Surrogate-model predictions

Compound	Method	W_sep [J/m^2]
tetragonal Pt3Ge (211) covered by cubic Rh (110)	ML-estimated r²SCAN+rVV10	4
Pnma SrNbO3(100) on P6/mmm ThNi2(10-10)	ML-estimated r²SCAN+rVV10	2.6